Crystal; Method; Φ_Bn [eV]
LaAlO3 (10−10) (rhombohedral perovskite structure) with a Sb (0001) overlayer; ML-r²SCAN+rVV10 with HSE06 band edges; 2.23